Estimates, from a fitted model

Columns: ML-estimated lattice constant c [Å]; ML-estimated heat of formation [eV/atom]
P4/mbm Au2Hg5 | 4.178 -0.05
I4/mcm KAs0.02P2.98 | 9.21 -0.32
I41/amd Cu2SiO4 | 8.29 -1.8
P4/mbm Fe2GaZr2 | 4.006 -0.40
I4/mmm Ca0.76Eu0.24Co1.9P2 | 10.26 -0.9
P4/nmm ZrTeN | 8.25 -1.3
P-3c1 NiCd3Nb2O9 | 12.60 -2.1
R-3m Sr4Re2Ni0.95Co0.05O12 | 18.09 -2.5
P-3m1 MgAgPrP2 | 7.10 -1.0
P63/mmc Ti0.9Nb0.1Se | 7.64 -1.2
I4/mmm LaNi1.8P0.2Si1.8 | 10.23 -0.78
I4/mmm SrNi1.7Co0.3As2 | 11.98 -0.67
P4/n RbYH8N4 | 6.79 -0.54
P4/nmm PrBi0.95Pb0.05WO | 11.22 -1.4
R32 Na2Ca3Ta2S9 | 16.87 -1.7
P63/m BaAl4O7 | 9.70 -3.5
P-62m Zr6.22Mn0.584In0.146Te2.05 | 4.315 -0.65
P-31c CoCrTlF6 | 9.72 -2.5
P3m1 Zn4MnSe5 | 9.02 -0.9
I4/mcm KGaS2 | 7.80 -1.3
R-3 CrSiS3 | 18.90 -0.9
P312 MoSrTeO6 | 8.19 -2.1
P63mc Sr5Rb2Mo3O15 | 12.43 -2.7
I41/acd CuH2Zn2Br3O2 | 15.16 -1.1